Co3Pt/a-ZrO2 / ML-r2SCAN (remark: a learned potential made the glass; this method failed a lab check) / effective work function: 4.56 eV
Rh3Pb on amorphous Al2O3 / ML-r2SCAN (remark: a learned potential made the glass; this method failed a lab check) / effective work function: 4.45 eV